Wherever a method is named below, the value is a machine-learned estimate of what it would give, not a calculation or measurement. Some random noise has been added.

Checked the surrogate HSE06 pair binding energy for a single Cr interstitial next to the Ru-on-Si substitution in Si (Fd-3m) (remark: all defects neutral) and got 2.08 eV.
The entry for SiGe containing one Br atom in place of a host Ge atom and the Re_Si substitutional defect as nearest neighbours records the surrogate HSE06 pair binding strength (energy by which the neutral pair lies below its separate neutral constituents) as 1.7 eV.
Next is SiGe, ordered as zinc blende (the real alloy is random) containing Al substituting for Ge and substitutional La on the Si site as nearest neighbours, where surrogate HSE06 puts the pair binding strength (energy by which the neutral pair lies below its separate neutral constituents) at 1.0 eV.
Entry for a defect pair in SiGe with B occupying one Si site next to the Ca-on-Si substitution: surrogate HSE06 neutral-pair binding energy (positive when the pair is more stable than its separate neutral parts) = 0.98 eV.
This section concerns a defect pair in SiGe (F-43m) with substitutional Mg on the Si site next to Li occupying one Si site, whose binding energy (drop in energy from two distant neutral defects to one neutral pair) in surrogate HSE06 is 1.4 eV.
Method: surrogate HSE06; property: pair binding strength (energy by which the neutral pair lies below its separate neutral constituents); structure: one N atom in an interstitial position and an interstitial Sc atom on neighbouring sites in SiGe (F-43m); value: 2.5 eV.
For the neutral complex binding energy for interstitial Zn directly beside interstitial B in Ge, the surrogate HSE06 value is 2.03 eV.
Here the pairing energy (isolated neutral defects minus neutral pair, positive if bound) for a complex of the Nb_Ge substitutional defect and the Zn_i defect at nearest-neighbour separation in SiGe, ordered as zinc blende (the real alloy is random) is given by surrogate HSE06 as 1.2 eV.
In surrogate HSE06, the pairing energy (isolated neutral defects minus neutral pair, positive if bound) associated with the 1NN complex of W occupying one Ge site with W on a host lattice site in germanium is 1.6 eV.
